Surrogate-model predictions for possibly hypothetical materials (not calculations):

Formula & Symmetry & Theory & Remark & Top optical phonon [cm⁻¹] \\
\hline
HgSiS$_3$ & Pnma, #62 & ML-r2SCAN+rVV10 & without LO-TO splitting & 576 \\